{"compound": "single-layer WSe₂ on an IrTe₂ electrode", "method": "ML-r2SCAN+rVV10", "Wad (unrelaxed) [J/m²]": 0.32}
{"compound": "monolayer InSe on Rh(111)", "method": "ML-r2SCAN+rVV10", "Wad (unrelaxed) [J/m²]": 1.19}